According to ML-r2SCAN shifted to the HSE06 gap, NaRbGeF6 in P312 has a Δn at 589 nm of 0.0025.
According to ML-r2SCAN shifted to the HSE06 gap, Be₂AlPN₄ in Pmn2₁, orthorhombic has a Δn at 589 nm of 0.037.
According to ML-r2SCAN shifted to the HSE06 gap, MgCd₂(VO₄)₂ in P1̄, triclinic has a Δn at 589 nm of 0.083.
According to ML-r2SCAN+rVV10 shifted to the HSE06 gap, FrRhO₂ in Cmcm, orthorhombic has a Δn at 589 nm of 0.92.
According to ML-r2SCAN shifted to the HSE06 gap, Ba₂SrCa₂HgO₆ in P4/mmm, tetragonal has a Δn at 589 nm of 0.075.
At the ML-r2SCAN+U shifted to the HSE06 gap level, MgCoTi(PO₄)₃ in Pna2₁, orthorhombic shows a Δn at 589 nm of 0.051.
At the ML-r2SCAN+rVV10 shifted to the HSE06 gap level, Rb2GaI4Bi2 in C2/m shows a Δn at 589 nm of 0.68.
According to ML-r2SCAN shifted to the HSE06 gap, CdYSi4N7 in P63 has a Δn at 589 nm of 0.0241.
According to ML-r2SCAN shifted to the HSE06 gap + spin-orbit coupling, SrB₆O₄(PO₄)₄ in P1̄, triclinic has a Δn at 589 nm of 0.027.
According to ML-r2SCAN shifted to the HSE06 gap, Fr₂RbLaY₂BiF₁₇ in P3m1, trigonal has a Δn at 589 nm of 0.0106.
At the ML model of an independent-particle absorption spectrum (r2SCAN+rVV10, shifted to HSE06's gap) level, Cs₂TaGa₃At₂ in I4̄m2, tetragonal shows a Δn at 589 nm of 0.66.
At the ML-r2SCAN+rVV10 shifted to the HSE06 gap level, La₂ZnTe₄ in I4̄2d, tetragonal shows a Δn at 589 nm of 0.115.